ReC₂ in Pnnm by ML-optB88-vdW => predicted band gap 0.00 eV
film of SiC(100) [F-43m] on SnO₂(100) [P4₂/mnm], fit 2 by ML-r²SCAN+rVV10 (remark: this method failed a lab check) => work of separation 3.83 J/m²
a-Ni-B-Fe (13 at.% B and 7 at.% Fe, balance Ni) by ML-r2SCAN (remark: a learned potential made the glass) => density 8.56 g/cm³
Ca₃Pd₂Sb₂ in Pbcm by ML-r2SCAN => plasma frequency 1.00 eV